Formula	Symmetry	Theory	Clamped-ion permittivity ε$_∞$ computed with the r2SCAN functional
NaGdPa$_3$B$_3$O$_{14}$	No. 38	ML-r²SCAN	4.04
Ag$_2$CdSiS$_4$	No. 121	ML-r²SCAN	5.87